These calculated values have been blurred a little, so none is exact

* wurtzite AlN (space group P63mc), B on Al's site next to Sc on Al's site: approximate HSE06 charge-state transition level (−/0) under the CBM -0.1 eV